Machine-learning estimates, not calculations

{"compound": "rhombohedral LaAlO3", "system": "chlorine–gallium defect pair (Cl(O)–Ga(La))", "method": "estimated hybrid DFT (HSE06)", "remark": "shallow levels aren't counted", "(3+/4+) charge transition level above the VBM [eV]": 0.06}
{"compound": "beta-Si3N4", "space_group": "P63/m", "system": "Zr on Si's site next to interstitial Mn", "method": "estimated hybrid DFT (HSE06)", "binding energy E_b for (Zr(Si)–Mn(i))′′ formed from Zr(Si)′ + Mn(i)′ (positive means attraction) [eV]": 0.9}
{"compound": "rhombohedral LiTaO3", "space_group": "R3c", "system": "v(O)-mediated Se(O) diffusion, rhombohedral, neutral", "method": "ML-predicted DFT (r2SCAN)", "migration barrier [eV]": 3.43}
{"compound": "A-La2O3", "system": "silicon–nickel defect pair (Si(La)–Ni(i))", "method": "ML-estimated hybrid DFT (HSE06)", "remark": "shallow levels aren't counted", "(2+/3+) charge transition level below the CBM [eV]": 3.13}
{"compound": "monoclinic HfO2", "space_group": "P2_1/c", "system": "tungsten–potassium defect pair (W(Hf)–K(i))", "method": "ML-predicted hybrid DFT (HSE06)", "binding energy E_b for neutral defects (positive means attraction) [eV]": 1.23}
{"compound": "zincblende InP", "space_group": "F-43m", "system": "copper–zirconium defect pair (Cu(In)–Zr(In))", "method": "ML-estimated hybrid DFT (HSE06)", "remark": "shallow levels aren't counted", "(−/0) charge transition level below the CBM [eV]": 1.1}
{"compound": "bixbyite In2O3", "system": "boron–lanthanum defect pair (B(In)–La(In))", "method": "ML-hybrid DFT (HSE06)", "binding energy E_b for E_F = E_v + E_g/2 (positive means attraction) [eV]": 0.46}
{"compound": "4H-SiC", "space_group": "P63mc", "system": "vanadium (V, which isn't a vacancy) on C's site next to interstitial Fe", "method": "surrogate hybrid DFT (HSE06)", "remark": "shallow levels aren't counted", "acceptor ionization energy (−/0) [eV]": 2.8}
{"compound": "c-Si", "system": "pair made of manganese at an interstitial site and vanadium at an interstitial site", "method": "ML-predicted hybrid DFT (HSE06)", "remark": "shallow levels aren't counted", "(+/2+) charge transition level above the VBM [eV]": 0.49}
{"compound": "monoclinic Ga2O3", "system": "lithium–copper defect pair (Li(Ga)–Cu(i))", "method": "ML-predicted hybrid DFT (HSE06)", "remark": "shallow levels aren't counted", "(+/2+) charge transition level above the VBM [eV]": 0.38}
{"compound": "monoclinic InGaZnO4", "space_group": "P2/m", "system": "germanium–germanium defect pair (Ge(Zn)–Ge(Zn)), an ordered alloy", "method": "surrogate hybrid DFT (HSE06)", "remark": "shallow levels aren't counted", "(2+/4+) charge transition level above the VBM [eV]": 2.9}
{"compound": "wurtzite GaN", "space_group": "P6_3mc", "system": "fluorine–nitrogen defect pair (F(N)–N(i))", "method": "ML-hybrid DFT (HSE06)", "binding energy E_b for (F(N)–N(i))′ formed from F(N)× + N(i)′ (positive means attraction) [eV]": 2.24}
{"compound": "monoclinic HfZrO4", "space_group": "Pc", "system": "barium–beryllium defect pair (Ba(Zr)–Be(Zr)), an ordered alloy", "method": "ML-predicted hybrid DFT (HSE06)", "binding energy E_b for E_F = E_v + E_g/2 (positive means attraction) [eV]": 0.29}
{"compound": "2H-MoS2", "space_group": "P63/mmc", "system": "Si on S's site next to interstitial Na", "method": "estimated hybrid DFT (HSE06)", "binding energy E_b for (Si(S)–Na(i))× formed from Si(S)′ + Na(i)• (positive means attraction) [eV]": 0.57}
{"compound": "monoclinic Al2O3", "space_group": "C2/m", "system": "v(Al)-mediated Re(Al) diffusion, θ-phase, -1 charge state", "method": "surrogate hybrid DFT (HSE06)", "migration barrier [eV]": 3.3}
{"compound": "cubic BAs", "space_group": "F-43m", "system": "N on As's site next to interstitial Fe", "method": "ML-predicted hybrid DFT (HSE06)", "binding energy E_b for (N(As)–Fe(i))′ formed from N(As)′ + Fe(i)× (positive means attraction) [eV]": 1.04}